compound	method	remark	result
In0.625Al0.1875Ga0.1875As/Zn0.4375Cd0.5625Se on InP(001)	ML-HSE06+SOC	this method failed a lab check	ΔEc (Zn₀.₄₃₇₅Cd₀.₅₆₂₅Se relative to In₀.₆₂₅Al₀.₁₈₇₅Ga₀.₁₈₇₅As) 0.05 eV
In₀.₆₂₅Ga₀.₃₇₅As₀.₉₃₇₅Sb₀.₀₆₂₅/In₀.₄₃₇₅Al₀.₃₇₅Ga₀.₁₈₇₅P heterojunction grown on In₀.₅Ga₀.₅P(001)	ML-HSE06+SOC	this method failed a lab check	ΔEc (In₀.₄₃₇₅Al₀.₃₇₅Ga₀.₁₈₇₅P relative to In₀.₆₂₅Ga₀.₃₇₅As₀.₉₃₇₅Sb₀.₀₆₂₅) 0.66 eV
GaAs0.4375P0.5625/In0.0625Al0.875Ga0.0625P on GaAs(001)	ML-HSE06+SOC	this method failed a lab check	ΔEc (In₀.₀₆₂₅Al₀.₈₇₅Ga₀.₀₆₂₅P relative to GaAs₀.₄₃₇₅P₀.₅₆₂₅) -0.48 eV
InAsP (P content 6.25%)/InAlAs (In content 37.5%) heterojunction grown on GaAs(001)	ML-HSE06+SOC	this method failed a lab check	ΔEc (In₀.₃₇₅Al₀.₆₂₅As relative to InAs₀.₉₃₇₅P₀.₀₆₂₅) 0.86 eV
In0.375Ga0.625As0.125Sb0.875/GaSb on GaSb(110)	ML-HSE06+SOC	this method failed a lab check	ΔEc (GaSb relative to In₀.₃₇₅Ga₀.₆₂₅As₀.₁₂₅Sb₀.₈₇₅) 0.21 eV
In0.375Ga0.625As0.3125P0.6875/In0.8125Ga0.1875As0.6875P0.3125 on InP(001)	ML-HSE06+SOC	this method failed a lab check	ΔEc (In₀.₈₁₂₅Ga₀.₁₈₇₅As₀.₆₈₇₅P₀.₃₁₂₅ relative to In₀.₃₇₅Ga₀.₆₂₅As₀.₃₁₂₅P₀.₆₈₇₅) -0.34 eV
In₀.₆₈₇₅Al₀.₃₁₂₅As₀.₇₅P₀.₂₅/In₀.₁₈₇₅Al₀.₇₅Ga₀.₀₆₂₅As₀.₉₃₇₅Sb₀.₀₆₂₅ heterojunction grown on Zn₀.₁₂₅Cd₀.₈₇₅Se(001)	ML-HSE06+SOC	this method failed a lab check	ΔEc (In₀.₁₈₇₅Al₀.₇₅Ga₀.₀₆₂₅As₀.₉₃₇₅Sb₀.₀₆₂₅ relative to In₀.₆₈₇₅Al₀.₃₁₂₅As₀.₇₅P₀.₂₅) 0.45 eV
Ge/Si0.09375Ge0.875Sn0.03125 on Si0.5Ge0.5(110)	ML-HSE06+SOC	this method failed a lab check	ΔEc (Si₀.₀₉₃₇₅Ge₀.₈₇₅Sn₀.₀₃₁₂₅ relative to Ge) -0.06 eV
Zn₀.₅Mg₀.₅S₀.₅Se₀.₂₅Te₀.₂₅/In₀.₅Al₀.₃₇₅Ga₀.₁₂₅As heterojunction grown on InP(001)	ML-HSE06+SOC	this method failed a lab check	ΔEc (In₀.₅Al₀.₃₇₅Ga₀.₁₂₅As relative to Zn₀.₅Mg₀.₅S₀.₅Se₀.₂₅Te₀.₂₅) -0.51 eV
InAsSb (Sb content 12.5%)/InPSb (Sb content 43.75%) heterojunction grown on In₀.₈₇₅Ga₀.₁₂₅As(110)	ML-HSE06+SOC	this method failed a lab check	ΔEc (InP₀.₅₆₂₅Sb₀.₄₃₇₅ relative to InAs₀.₈₇₅Sb₀.₁₂₅) 0.47 eV
SiGe (Ge content 15.625%)/SiGe (Ge content 12.5%) heterojunction grown on Ge(110)	ML-HSE06+SOC	this method failed a lab check	ΔEc (Si₀.₈₇₅Ge₀.₁₂₅ relative to Si₀.₈₄₃₇₅Ge₀.₁₅₆₂₅) -0.02 eV
In₀.₁₂₅Ga₀.₈₇₅As₀.₆₈₇₅P₀.₃₁₂₅/Zn₀.₁₈₇₅Cd₀.₃₁₂₅Mg₀.₅S heterojunction grown on Ge(110)	ML-HSE06+SOC	this method failed a lab check	ΔEc (Zn₀.₁₈₇₅Cd₀.₃₁₂₅Mg₀.₅S relative to In₀.₁₂₅Ga₀.₈₇₅As₀.₆₈₇₅P₀.₃₁₂₅) 0.02 eV
Al₀.₈₇₅Ga₀.₁₂₅As₀.₃₁₂₅P₀.₆₈₇₅/AlAsP (P content 56.25%) heterojunction grown on GaP(001)	ML-HSE06+SOC	this method failed a lab check	ΔEc (AlAs₀.₄₃₇₅P₀.₅₆₂₅ relative to Al₀.₈₇₅Ga₀.₁₂₅As₀.₃₁₂₅P₀.₆₈₇₅) -0.06 eV
InAs/In₀.₁₈₇₅Al₀.₈₁₂₅As₀.₅Sb₀.₅ heterojunction grown on GaSb(001)	ML-HSE06+SOC	this method failed a lab check	ΔEc (In₀.₁₈₇₅Al₀.₈₁₂₅As₀.₅Sb₀.₅ relative to InAs) 1.20 eV
SiGe (Ge content 46.875%)/SiGe (Ge content 43.75%) heterojunction grown on Si₀.₃₇₅Ge₀.₆₂₅(001)	ML-HSE06+SOC	this method failed a lab check	ΔEc (Si₀.₅₆₂₅Ge₀.₄₃₇₅ relative to Si₀.₅₃₁₂₅Ge₀.₄₆₈₇₅) -0.03 eV
In0.1875Ga0.8125As/In0.75Al0.25P on Ge(001)	ML-HSE06+SOC	this method failed a lab check	ΔEc (In₀.₇₅Al₀.₂₅P relative to In₀.₁₈₇₅Ga₀.₈₁₂₅As) 0.41 eV
Hg₀.₁₂₅Zn₀.₈₇₅S₀.₃₁₂₅Se₀.₆₈₇₅/SiGe (Ge content 50%) heterojunction grown on Ge(110)	ML-HSE06+SOC	this method failed a lab check	ΔEc (Si₀.₅Ge₀.₅ relative to Hg₀.₁₂₅Zn₀.₈₇₅S₀.₃₁₂₅Se₀.₆₈₇₅) 0.10 eV
InAs/In₀.₈₁₂₅Ga₀.₁₈₇₅As₀.₈₇₅Sb₀.₁₂₅ heterojunction grown on In₀.₈₇₅Al₀.₁₂₅As(001)	ML-HSE06+SOC	this method failed a lab check	ΔEc (In₀.₈₁₂₅Ga₀.₁₈₇₅As₀.₈₇₅Sb₀.₁₂₅ relative to InAs) 0.03 eV
AlGaN (Al content 12.5%)/ZnO heterojunction grown on Mg₀.₃₇₅Zn₀.₆₂₅O(0001)	ML-HSE06+SOC	this method failed a lab check	ΔEc (ZnO relative to Al₀.₁₂₅Ga₀.₈₇₅N) -0.47 eV
Zn0.1875Cd0.8125Se/In0.5625Al0.4375As0.6875Sb0.3125 on InP(001)	ML-HSE06+SOC	this method failed a lab check	ΔEc (In₀.₅₆₂₅Al₀.₄₃₇₅As₀.₆₈₇₅Sb₀.₃₁₂₅ relative to Zn₀.₁₈₇₅Cd₀.₈₁₂₅Se) 0.54 eV
Si/AlAsP (P content 6.25%) heterojunction grown on ZnSe(001)	ML-HSE06+SOC	this method failed a lab check	ΔEc (AlAs₀.₉₃₇₅P₀.₀₆₂₅ relative to Si) 0.53 eV
In₀.₂₅Ga₀.₇₅As₀.₀₆₂₅Sb₀.₉₃₇₅/Al₀.₃₇₅Ga₀.₆₂₅As₀.₀₆₂₅Sb₀.₉₃₇₅ heterojunction grown on In₀.₈₇₅Al₀.₁₂₅As(001)	ML-HSE06+SOC	this method failed a lab check	ΔEc (Al₀.₃₇₅Ga₀.₆₂₅As₀.₀₆₂₅Sb₀.₉₃₇₅ relative to In₀.₂₅Ga₀.₇₅As₀.₀₆₂₅Sb₀.₉₃₇₅) 0.43 eV
In₀.₈₁₂₅Ga₀.₁₈₇₅As₀.₁₈₇₅P₀.₈₁₂₅/In₀.₅Al₀.₅As₀.₄₃₇₅Sb₀.₅₆₂₅ heterojunction grown on GaAs(110)	ML-HSE06+SOC	this method failed a lab check	ΔEc (In₀.₅Al₀.₅As₀.₄₃₇₅Sb₀.₅₆₂₅ relative to In₀.₈₁₂₅Ga₀.₁₈₇₅As₀.₁₈₇₅P₀.₈₁₂₅) 0.04 eV
GaAsP (P content 12.5%)/InP heterojunction grown on GaAs(001)	ML-HSE06+SOC	this method failed a lab check	ΔEc (InP relative to GaAs₀.₈₇₅P₀.₁₂₅) -0.21 eV